Estimates, from a fitted model

# ML-estimated a lattice parameter [ångströms]; ML-estimated enthalpy of formation ΔH_f [eV atom⁻¹]; ML-estimated thermal conductivity [W/(m K)]
LaBGeS₀.₁₅O₄.₈₅ [P3₁, #144], 8.18 -2.9 2.8
CuH₁₀ClO₆ [P4₁, #76], 7.58 -1.0 1.9
Ni₄GdTe [P6/mmm, #191], 5.145 -0.47 13
RbZr₀.₄W₁.₆O₆ [Fd-3m, #227], 9.43 -2.5 1.4
KCo2Se3 [R-3m], 4.908 -0.63 2.4
YCaAsS [P4/nmm, #129], 4.142 -2.0 3.4
Fe₂BaKF₇ [Fd-3m, #227], 7.59 -3.1 1.4
ZnCdC₄O₄As₄ [I-4, #82], 10.63 -0.38 2.3
CoPdGe [P4/nmm, #129], 3.850 -0.34 13
EuFe₂P₁.₉₂As₀.₀₈ [I4/mmm, #139], 3.929 -0.9 4.8
Ba0.05Sr0.95TiO3 [I4mm], 4.014 -3.5 6.9
PbDy₃O [Pm-3m, #221], 4.727 -1.6 7.1
Zr₀.₃₂Ta₀.₆₈Ni₂Hg [Fm-3m, #225], 6.76 -0.20 11
Y3Nb2N6 [I4/mmm], 3.855 -1.6 10
HfLi₈O₆ [R-3, #148], 5.881 -2.5 4.4
ZrSr₄Sb₄ [P-43n, #218], 10.48 -1.1 1.2
Pt₃FeCe [P6₃/mmc, #194], 4.376 -0.78 5.8
Co1.96Mn1.03Sn0.707In0.303 [Fm-3m], 6.246 -0.15 23
Li₀.₉₇Cs₀.₀₃WF₆ [R-3, #148], 5.709 -2.8 1.7
FeNb₃O₆ [P6₃22, #182], 6.55 -2.5 2.8
InZrBa₂ [Fm-3m, #225], 6.40 -0.21 1.7
PbYSr₃ [Pm-3m, #221], 6.110 -0.42 0.70
HgS₀.₄₇Se₀.₅₃ [F-43m, #216], 6.110 -0.22 1.1
La₀.₄₉Gd₀.₅₁ [R-3m, #166], 3.741 -0.06 9
Sn₂Eu [Fd-3m, #227], 6.50 -0.65 11
TbS₄ [P4/mbm, #127], 8.29 -1.3 2.3
Mo0.92Cr0.08 [Im-3m], 3.895 -0.01 120
IrMg₂Pr [Fm-3m, #225], 7.68 -0.47 15
RbAlTe₂ [I4/mcm, #140], 9.16 -1.0 1.1
BeC4CdN4O4 [I-4], 11.06 -0.70 2.6
ScHgCsF₆ [Fd-3m, #227], 10.72 -3.1 1.0
Si₂RuIn [F-43m, #216], 6.155 -0.29 6.7